Estimated by a model fitted to DFT

We ran ML-HSE06 on one Mo atom in place of a host Hf atom and the Ti_Hf substitutional defect on neighbouring sites in monoclinic HfO2 (space group P21/c) and found that its binding energy associated with Mo_Hf(0) + Ti_Hf(0) → Mo_Hf–Ti_Hf(0) is 0.04 eV.

When the 1NN complex of a single As atom replacing Al with Li on the Al sublattice in θ-Al2O3 is calculated with ML-HSE06, the complex binding energy for total charge +1 is 1.34 eV.